Estimated by a model fitted to DFT

Cr(110)/PtCoO2(11−20) (delafossite structure)
functional: ML-predicted r2SCAN+rVV10
remark: this method has passed no lab check, and failed one on pairs that react
work of separation: 3.91 J/m²

orthorhombic RuB2(100) deposited on cubic Ir(111)
functional: ML-predicted r2SCAN+rVV10
work of separation: 4.67 J/m²

tetragonal LaSF(001) deposited on tetragonal CdSiAs2(110)
functional: ML-predicted r2SCAN+rVV10
work of separation: 0.77 J/m²

cubic HfIr3(100) deposited on tetragonal MgGeP2(100)
functional: ML-predicted r2SCAN+rVV10
remark: this method failed a lab check: work of separation
work of separation: 4.03 J/m²

cubic HfIr3(110) deposited on orthorhombic Sb2S3(100)
functional: ML-predicted r2SCAN+rVV10
remark: this method failed a lab check: work of separation
work of separation: 2.61 J/m²

cubic ScPt3(100) deposited on cubic CdF2(110)
functional: ML-predicted r2SCAN+rVV10
remark: this method failed a lab check: work of separation
work of separation: 2.01 J/m²

orthorhombic CoGe2(110) deposited on cubic CoSi(111)
functional: ML-predicted r2SCAN+rVV10
work of separation: 3.53 J/m²

cubic Pd3Sn(100) deposited on tetragonal BiOI(001)
functional: ML-predicted r2SCAN+rVV10
remark: this method failed a lab check: work of separation
work of separation: 1.03 J/m²